Surrogate-model predictions

Ac(111) on hexagonal Co(10-10)
functional: ML-r2SCAN+rVV10
work of separation (WoS): 3.24 J/m2

LiI(110) on Zn2V2O7(110)
functional: ML-r2SCAN+rVV10
work of separation (WoS): 0.57 J/m2

LaNi2(110) on TiSi2(021) [Cmcm]
functional: ML-r2SCAN+rVV10
work of separation (WoS): 3.39 J/m2

Y2BiO2(001) on Ru5Si3(010)
functional: ML-r2SCAN+rVV10
work of separation (WoS): 2.91 J/m2

NbPd3(001) on Hf2Ge(112)
functional: ML-r2SCAN+rVV10
work of separation (WoS): 3.98 J/m2

TlCl(100) on BaSb2O6(10-11)
functional: ML-r2SCAN+rVV10
work of separation (WoS): 0.24 J/m2

Pm-3m AuZn(100) on F-43m ScNiSb(100)
functional: ML-r2SCAN+rVV10
remark: this method failed a lab check: work of separation
work of separation (WoS): 2.39 J/m2

Pm-3m ZrRu(111) on Pnnm NiSb2(010)
functional: ML-r2SCAN+rVV10
work of separation (WoS): 3.26 J/m2

Ta5B6(010) on PdGa(100)
functional: ML-r2SCAN+rVV10
work of separation (WoS): 3.34 J/m2

Fd-3m HfW2(100) on Pm-3m ZrRh3(100)
functional: ML-r2SCAN+rVV10
work of separation (WoS): 5.86 J/m2

Cr3Si(111) on Tl2O(0001)
functional: ML-r2SCAN+rVV10
remark: this method failed a lab check: work of separation
work of separation (WoS): 1.5 J/m2

Fm-3m Pt(100) on Pm-3m Ti3InN(100)
functional: ML-r2SCAN+rVV10
work of separation (WoS): 5.18 J/m2